formula & space group & system & theory & site-exchange energy for two neighboring atoms [eV] \\
\hline
BiIr3O7 & Cmcm & Ir–Bi antisite pair, charge: 0 & ML-r²SCAN & 2.8 \\